# Properties predicted by machine learning for possibly hypothetical materials (not calculations)

Calculations on glassy In₀.₅₄La₀.₃₅Zn₀.₀₇Hf₀.₀₄O₁.₄₈ with ML-r2SCAN meta-GGA (remark: a learned potential made the glass) yield a static dielectric constant of 19.5.
Calculations on interstitial La in LaIrS (space group P213) with ML-r²SCAN+rVV10 with HSE06 band edges (remark: further charges may be stable) yield a transition level above valence band (+1/0) of 1.03 eV.
Calculations on a BaAcBS₄(10-2) slab (space group P2₁/m, No. 11) with ML-r2SCAN meta-GGA yield a surface energy of 0.39 J/m2.
With ML-r2SCAN meta-GGA, we obtain for Hf4PdB3 (space group R-3m) a plasma frequency of 3.32 eV.
With ML-HSE06 hybrid DFT, we obtain for Ba₆Bi₆O₁₇ (space group Immm, No. 71) an estimated band gap of 0.00 eV.
With ML-HSE06 hybrid DFT, we obtain for Rb₄Hg₂RuICl₁₁ (space group P-1, No. 2) an estimated band gap of 1.58 eV.
Calculations on a Ba₄SrCaAl₄As₈(101) slab (space group P-1, No. 2) with ML-r²SCAN+rVV10 yield an ionization energy of 3.57 eV.
With ML-HSE06 hybrid DFT, we obtain for H₁₁C₃Se₃N₅O₄ (space group Cmce, No. 64) an estimated band gap of 3.87 eV.
Calculations on I41md NbP(001) on Fd-3m Si(111) with ML-r²SCAN+rVV10 with HSE06 band edges (remark: this method failed a lab check) yield an electron barrier of 0.45 eV.
Calculations on SrMgO₂ (space group Pnma, No. 62) with ML-r2SCAN meta-GGA yield a mean electron mass of 0.43 m_e.
Calculations on CoF₂ (101) deposited on SnS (100) with ML-r²SCAN+rVV10 with HSE06 band edges yield a valence offset (film less substrate) of -2.50 eV.
Calculations on 1L-HfS₂ contacted by Ir (100) with ML-r²SCAN+rVV10 with HSE06 band edges (remark: this method failed a lab check) yield an electron barrier of 0.67 eV.
Calculations on amorphous Sr38Sc36Ga16Ta10 oxide with ML-r2SCAN meta-GGA (remark: a learned potential made the glass) yield a formation energy of -3.15 eV/atom.
With ML-r2SCAN meta-GGA, we obtain for the (100) surface of YTmZn5Ag2 (space group Pmma) a surface energy of 1.26 J/m2.
Calculations on Os₄Te₃Se₅ (space group P1, No. 1) with ML-r²SCAN+rVV10 yield an estimated band gap of 0.08 eV.
Calculations on aluminum in ruthenium at 650 K with ML-r2SCAN meta-GGA yield a free energy of segregation to grain boundaries of -0.36 eV.
Calculations on β-Al₁.₂₅In₀.₂₅Ga₀.₅O₃/β-AlGa₀.₇₅In₀.₂₅O₃, (001) orientation, at the in-plane lattice constant of β-Al₁.₅In₀.₅O₃ with an ML model of a dielectric-dependent hybrid+SOC (remark: this method failed a lab check) yield a hole barrier from the first layer into the second of -0.08 eV.
Calculations on a Bi₂OS₂(101) slab (space group P4/nmm, No. 129) with ML-r²SCAN+rVV10 yield a surface energy of 0.55 J/m2.
Calculations on Cd₀.₃₇₅Zn₀.₆₂₅Te/Hg₀.₃₁₂₅Zn₀.₄₃₇₅Cd₀.₁₂₅Mg₀.₁₂₅Te, (110) orientation, at the in-plane lattice constant of GaSb with ML-HSE06+SOC (remark: this method failed a lab check) yield an electron barrier from the first layer into the second of -0.37 eV.
With ML-r²SCAN with hybrid band edges, we obtain for the interface between a-Lu₀.₈Hf₀.₂O₁.₆ and 1L-WSe₂ (remark: a learned potential made the glass; this method failed a lab check) an electron barrier of 2.34 eV.
Calculations on GaAs0.3125Sb0.6875/In0.0625Al0.9375As0.3125Sb0.6875 on InP(001) with ML-HSE06+SOC (remark: this method failed a lab check) yield an electron barrier from the first layer into the second of 0.27 eV.
Calculations on Na5TaGe2Mo3Se10 (space group Pm) with ML-r2SCAN meta-GGA yield an estimated band gap of 0.78 eV.
Calculations on Y11RhF36 (space group P1) with ML-r2SCAN meta-GGA yield a shear modulus of 47.7 GPa.
Calculations on a neutral Ga vacancy in Y2RhGa2 (space group C2/m) (Ga-rich) with ML-r2SCAN meta-GGA yield a defect formation energy of 2.09 eV.